At the ML-r2SCAN+rVV10 level, a film of CuPd(110) on WSi2(001) (remark: this method failed a lab check) shows a W_sep of 3.95 J/m^2.
According to ML-r2SCAN+rVV10, Co(0001) on TaC(110) (rock salt structure) (remark: this method failed a lab check) has a W_sep of 4.48 J/m^2.
According to ML-r2SCAN+rVV10, Rh(111) on CdF2(111) (fluorite structure) (remark: this method failed a lab check) has a W_sep of 0.91 J/m^2.
At the ML-r2SCAN+rVV10 level, a film of Pt(111) on NbN(110) (remark: this method failed a lab check) shows a W_sep of 4.00 J/m^2.
At the ML-r2SCAN+rVV10 level, Bi(0001) on V2O5(001) (shcherbinaite structure) (remark: this method failed a lab check) shows a W_sep of 0.49 J/m^2.
At the ML-r2SCAN+rVV10 level, a film of Fe(110) on Ta2B(101) (remark: this method failed a lab check) shows a W_sep of 4.61 J/m^2.
At the ML-r2SCAN+rVV10 level, a film of Ta(110) on OsB2(210) (remark: this method failed a lab check) shows a W_sep of 4.78 J/m^2.
At the ML-r2SCAN+rVV10 level, a film of Ca(001) on MgTiO3(10−14) (remark: this method failed a lab check) shows a W_sep of 1.38 J/m^2.
According to ML-r2SCAN+rVV10, a film of W(110) on LaGaO3(010) (remark: this method failed a lab check) has a W_sep of 2.95 J/m^2.
According to ML-r2SCAN+rVV10, CoAl(110) on ZrO2(111) (baddeleyite structure) (remark: this method failed a lab check) has a W_sep of 1.32 J/m^2.
According to ML-r2SCAN+rVV10, a film of CuZn(110) on SrSnO3(001) (remark: this method failed a lab check) has a W_sep of 1.45 J/m^2.